Estimated by a model fitted to DFT

formula, space group, system, functional, migration barrier [eV]
4H-SiC, -, "Cu_i migration, -1 charge state", surrogate r2SCAN, 1.48
GeO2, P3121, "Fe migration by the interstitial mechanism, α-quartz, charge +1", ML-estimated r2SCAN, 0.25
fluorite-type CaF2, -, "S_i migration, -2 charge state", estimated r2SCAN, 1.59
bulk 2H-MoS2, -, "interstitial vanadium diffusion, +3 charge state", ML-r2SCAN, 1.28
zinc-blende ZnS, -, "As_i migration, neutral", ML-estimated HSE06, 0.7
corundum Al2O3, -, "Co_i migration, neutral", ML-HSE06, 1.72
wurtzite AlN, -, "Pd_i migration, +1 charge state", ML-predicted HSE06, 1
polar orthorhombic HfO2, -, "Ru_i migration, +2 charge state", ML-predicted HSE06, 3.18